Estimates for ideal, clean interfaces

LaZn₅(0001) grown on Si(100)
functional: ML-r²SCAN+rVV10
remark: this method failed a lab check: work of separation
work of separation: 2.26 J m-2

TiH₂(101) grown on TbNiSb(110)
functional: ML-r²SCAN+rVV10
remark: this method failed a lab check: work of separation
work of separation: 1.81 J m-2

Li(100) grown on BaGeF₆(112̄0)
functional: ML-r²SCAN+rVV10
remark: this method failed a lab check: work of separation
work of separation: 2.18 J m-2

Fm-3m Co(110) on Pm-3m CoAl(100)
functional: ML-r²SCAN+rVV10
work of separation: 4.6 J m-2

Pnma Cr3C2(101) on Cmcm SnSe(010)
functional: ML-r²SCAN+rVV10
remark: this method failed a lab check: work of separation
work of separation: 1.77 J m-2

Ag₂GeS₃(100) grown on Rb₂SnCl₆(110)
functional: ML-r²SCAN+rVV10
work of separation: 0.2 J m-2

Cu₃Ge(001) grown on NdSe(100)
functional: ML-r²SCAN+rVV10
work of separation: 1.61 J m-2

α-W(110) grown on NaI(100)
functional: ML-r²SCAN+rVV10
remark: this method failed a lab check: work of separation
work of separation: 0.49 J m-2

Ag₂ZnSnS₄(001) grown on WO₃(001)
functional: ML-r²SCAN+rVV10
work of separation: 0.4 J m-2

TiGe₂(111) grown on Ge(100)
functional: ML-r²SCAN+rVV10
remark: this method failed a lab check: work of separation
work of separation: 1.58 J m-2

TiW(110) [bcc (110)] grown on KErTe₂(101̄4)
functional: ML-r²SCAN+rVV10
remark: this method failed a lab check: work of separation
work of separation: 1.52 J m-2

Ag(110) grown on Pd₂₀Te₇(011̄2)
functional: ML-r²SCAN+rVV10
work of separation: 2.07 J m-2

P2/c YTaO4(001) on Fm-3m CaF2(110)
functional: ML-r²SCAN+rVV10
work of separation: 1.04 J m-2

Cu(100) grown on cubic ZrO₂(111)
functional: ML-r²SCAN+rVV10
remark: this method failed a lab check: work of separation
work of separation: 1.03 J m-2

Pm-3m Pd3Sn(100) on Cmcm Sr3Sn2O7(100)
functional: ML-r²SCAN+rVV10
remark: this method failed a lab check: work of separation
work of separation: 1.06 J m-2

Th(100) grown on TmMg(100)
functional: ML-r²SCAN+rVV10
work of separation: 2.11 J m-2